SrCu₂Ir₉ intermetallic (Amm2) / ML-r²SCAN / hydrostatic bulk modulus: 231 GPa
rhodium palladium bismuth carbide Rh₄Pd₂Bi₂C (P4/mmm) / ML-r²SCAN / hydrostatic bulk modulus: 184 GPa
CuYCaTeS₂ (Cmcm) / ML-r²SCAN / hydrostatic bulk modulus: 47 GPa
scandium nickel arsenide Sc₂Ni₁₂As₇ (P6̄) / ML-r²SCAN / hydrostatic bulk modulus: 164 GPa
SrGdFe2O5 (Pmma) / ML-r2SCAN+U / hydrostatic bulk modulus: 137 GPa
Ti₄CuSr₃ intermetallic (Pmm2) / ML-r²SCAN / hydrostatic bulk modulus: 34 GPa
Zn₁₆Ni₂TeAu₂Se (Cm) / ML-r²SCAN / hydrostatic bulk modulus: 81 GPa
ZrAu intermetallic (Cmcm) / ML-r²SCAN / hydrostatic bulk modulus: 142 GPa
barium indium molybdenum oxide Ba₃In₂MoO₉ (P3̄m1) / ML-r²SCAN / hydrostatic bulk modulus: 140 GPa
Li₂V₄CN (P3̄m1) / ML-r²SCAN / hydrostatic bulk modulus: 113 GPa
NaLa3GeS7 (P63) / ML-r²SCAN / hydrostatic bulk modulus: 62 GPa
BiNbO₄ (bismuth niobate) (P3₁21) / ML-r²SCAN / hydrostatic bulk modulus: 19 GPa
rhodium silver indium carbide Rh₄Ag₂In₂C (P4/mmm) / ML-r²SCAN / hydrostatic bulk modulus: 175 GPa
Li6MoN4 (P42/nmc) / ML-r²SCAN / hydrostatic bulk modulus: 92 GPa
YInNi₂ intermetallic (Cmcm) / ML-r²SCAN / hydrostatic bulk modulus: 104 GPa
Dy2O2Se (P-3m1) / ML-r²SCAN / hydrostatic bulk modulus: 124 GPa
manganese hafnium sulfide Mn₂HfS₄ (Cmmm) / ML-r²SCAN / hydrostatic bulk modulus: 58 GPa
Fe₄CuNi₃Pt₈ intermetallic (I4mm) / ML-r²SCAN / hydrostatic bulk modulus: 226 GPa
Dy₂Pd₂Zn intermetallic (P4/mbm) / ML-r²SCAN / hydrostatic bulk modulus: 93 GPa
MoPd₆Nb intermetallic (P4/mmm) / ML-r²SCAN / hydrostatic bulk modulus: 210 GPa
Y2InBi4 (P-4m2) / ML-r2SCAN+rVV10 / hydrostatic bulk modulus: 53 GPa
chromium indium gallium antimonide Cr₄In₂Ga₃Sb₉ (I4̄m2) / ML-r2SCAN+rVV10 / hydrostatic bulk modulus: 61 GPa
KCuCrSe3 (P21/m) / ML-r²SCAN / hydrostatic bulk modulus: 36 GPa
La4PdCu (P4/mcc) / ML-r²SCAN / hydrostatic bulk modulus: 44 GPa